ML-HSE06 hybrid DFT predicts that an aluminum dopant on a tin site in BaSnF6 (barium hexafluorostannate) (space group R-3) (remark: further charges may be stable) has an ε(0/-1) − E_v of 1.95 eV.

ML-r2SCAN+rVV10 with HSE06 band edges predicts that Mg on In's site in InAl2As3 (space group Cc) (remark: further charges may be stable) has an ε(0/-1) − E_v of 0.04 eV.

ML-HSE06 hybrid DFT gives a bromine dopant on an oxygen site in RaSn4O9 (radium tin oxide) (space group P-6c2) (remark: further charges may be stable) an ε(0/-1) − E_v of 3.59 eV.

ML-r2SCAN with HSE06 band edges gives a manganese dopant on a copper site in YCuO2 (yttrium copper oxide) (space group P6_3/mmc) (remark: further charges may be stable) an ε(0/-1) − E_v of 2.98 eV.

ML-DD-RSH-CAM gives Te vacancy in Cd4Te3S (space group Pmn21) (remark: further charges may be stable) an ε(0/-1) − E_v of 1.90 eV.

ML-r2SCAN+rVV10 with HSE06 band edges gives Tb on Cs's site in CsTbCdSe3 (space group Cmcm) (remark: further charges may be stable; 4f levels left out) an ε(0/-1) − E_v of 2.58 eV.

ML-HSE06 hybrid DFT gives a beryllium dopant on a boron site in SrB2S4 (space group Cc) (remark: further charges may be stable) an ε(0/-1) − E_v of 0.59 eV.

ML-HSE06 hybrid DFT predicts that a magnesium dopant on an indium site in AgZnInTe3 (silver zinc indium telluride) (space group Cm) (remark: further charges may be stable) has an ε(0/-1) − E_v of 0.04 eV.

ML-HSE06 hybrid DFT gives O on F's site in ZnGeF6 (space group R-3) (remark: further charges may be stable) an ε(0/-1) − E_v of 4.16 eV.

ML-HSE06 hybrid DFT predicts that a chlorine dopant on an oxygen site in Ra2AlSbO6 (space group P2) (remark: further charges may be stable) has an ε(0/-1) − E_v of 3.41 eV.

ML-HSE06 hybrid DFT predicts that a platinum dopant on a zinc site in MgZn4S5 (magnesium zinc sulfide) (space group Cm) (remark: further charges may be stable) has an ε(0/-1) − E_v of 2.19 eV.

ML-HSE06 hybrid DFT predicts that a missing silver atom in AgInSeS (space group Cc) (remark: further charges may be stable) has an ε(0/-1) − E_v of 0.04 eV.

ML-r2SCAN with HSE06 band edges predicts that the calcium self-interstitial in CaCd2F6 (calcium cadmium fluoride) (space group P4_2/mnm) (remark: further charges may be stable) has an ε(0/-1) − E_v of 5.98 eV.

ML-r2SCAN+rVV10 with HSE06 band edges predicts that a selenium dopant on a hydrogen site in C4H10ClNO (space group P-1) (remark: further charges may be stable) has an ε(0/-1) − E_v of 3.97 eV.

ML-r2SCAN with HSE06 band edges predicts that a missing phosphorus atom in ZnGeP2 (zinc germanium diphosphide) (space group I-42d) (remark: further charges may be stable) has an ε(0/-1) − E_v of 0.84 eV.

ML-DD-RSH-CAM predicts that Pt on S's site in CaCu2SiS4 (space group I-42m) (remark: further charges may be stable) has an ε(0/-1) − E_v of 2.22 eV.

ML-HSE06 hybrid DFT gives Zn on Na's site in Na2ZnSiO4 (space group Pc) (remark: further charges may be stable) an ε(0/-1) − E_v of 4.88 eV.

ML-r2SCAN with HSE06 band edges gives a zinc-on-nickel antisite in NiZn2Si2O7 (space group Cmcm) (remark: further charges may be stable) an ε(0/-1) − E_v of 4.81 eV.

ML-r2SCAN+rVV10 with HSE06 band edges gives N on S's site in WMoS4 (space group Cmm2) (remark: further charges may be stable) an ε(0/-1) − E_v of 0.15 eV.

ML-DD-RSH-CAM predicts that a missing tellurium atom in AgAlTe2 (silver aluminum ditelluride) (space group Pmc2_1) (remark: further charges may be stable) has an ε(0/-1) − E_v of 1.04 eV.

ML-HSE06 hybrid DFT predicts that a nitrogen dopant on a tellurium site in Cu2ZnSiTeS3 (space group Cm) (remark: further charges may be stable) has an ε(0/-1) − E_v of 0.06 eV.

ML-HSE06 hybrid DFT predicts that a bromine dopant on a sulfur site in Zn4(P2S6)3 (space group C2/m) (remark: further charges may be stable) has an ε(0/-1) − E_v of 1.75 eV.

ML-DD-RSH-CAM predicts that C on As's site in MgCdSn2As4 (space group I-4) (remark: further charges may be stable) has an ε(0/-1) − E_v of 0.01 eV.

ML-r2SCAN with HSE06 band edges gives a chlorine dopant on an oxygen site in CaGeSiO5 (space group C2/c) (remark: further charges may be stable) an ε(0/-1) − E_v of 5.04 eV.